| Compound | Symmetry | Method | Density of states at the Fermi energy including spin-orbit interaction [per eV per atom] |
|---|---|---|---|
| Fe₄NiGe₁₆Ir₃ | #10 | ML-DFT-r2SCAN | 0.260 |